According to ML-r2SCAN+rVV10 on a learned potential's paths, Y migration by the interstitial mechanism in YSc4Se5 (space group Immm) (charge: 2, path: the easiest) has an Em of 0.67 eV. According to ML-r2SCAN on a learned potential's paths, Sr interstitial migration in Sr5VN5 (space group Pbcm) (ion charge: 2, path: the easiest) has an Em of 0.34 eV. At the ML-r2SCAN on a learned potential's paths level, Fe vacancy hopping in alpha-Fe6Ga5 (path: the easiest) shows an Em of 1.15 eV. At the ML-r2SCAN+rVV10 on a learned potential's paths level, Se migration by the interstitial mechanism in Zn8Te7Se (space group F-43m) (path: the easiest) shows an Em of 0.60 eV.